Estimates, from a fitted model

Table. ML-estimated relative permittivity.
Eu₀.₉Er₀.₁S₁.₉₆₈ is 14
Ba3CrPb5O11 is 20
Gd2TiNiO6 is 25
Cr2SN2O10 is 5.5
B₃ErO₁₀Sr₄ (Cm) is 10
Y2NiTiSnO8 is 20
La4Sc2MgSe10 is 22
cadmium selenate is 8